Machine-learning estimates, not calculations

| formula | system | method | binding energy of the pair in charge state -1 [eV] |
|---|---|---|---|
| monoclinic HfO2 | P in place of one O atom paired with Sn on the Hf site | ML-estimated HSE06 | 0.83 |